Crystal; Symmetry; Functional; Bulk resistivity × electron mean free path [×10⁻¹⁶ Ω m²]
FeTeO2; No. 166; ML-r2SCAN+U; 15.1
Zr3MnFe8; No. 160; ML-r2SCAN meta-GGA; 21.3